Estimates, from a fitted model

# ML-estimated high-frequency dielectric constant; ML-estimated formation enthalpy per atom [eV/atom]; ML-estimated band gap [electron-volts]; ML-estimated hardness [GPa]
Cs3S2F15 | 1.86, -2.3, 7.83, 0.74
Ba4Ti3O10 | 4.71, -3.4, 3.43, 6.6
Yb0.85Nb0.15I3 | 4.70, -1.3, 1.91, 0.86
RbTlO2 | 4.49, -1.2, 2.38, 2.28
GaPb3Cl9 | 4.05, -1.3, 4.10, 0.73
ZnAs2S4 | 6.9, -0.38, 2.19, 1.05
Sm2ZnO4 | 3.99, -3.2, 4.31, 6.9
Ga2CuTe4 | 10.2, -0.38, 0.97, 2.35
MnBi1.19Sb0.81Te4 | 26.3, -0.26, 0.10, 0.96
Na2ZrN2 | 5.4, -1.0, 2.32, 5.6
InP0.87Sb0.13 (F-43m) | 10.5, -0.31, 1.04, 4.38
Zn2SiS4 | 5.2, -1.0, 3.70, 3.88
NdCdPO | 8.3, -1.9, 2.00, 5.4
Li2S5 (Pnma) | 4.76, -0.64, 2.39, 1.44
Ge0.06Si0.94BiTe3 | 17.1, -0.20, 0.24, 1.06
Sr2Mg2Fe12S22 | 9.8, -0.80, 0.47, 2.74